CaY2ZnGe (I4mm) was studied in ML-r2SCAN, where its estimated Eg equals 0.0 eV.